Estimated by a model fitted to DFT

Formula, Space group, Case, Theory, Result
polar orthorhombic HfO2, -, "Pd_int, q = 0", ML-r2SCAN, energy barrier for diffusion (excluding formation) 1.12 eV
4H-SiC, P63mc, single C vacancy immediately neighbouring Ni at an interstitial site, ML-HSE06, binding energy at E_F = mid-gap 1.91 eV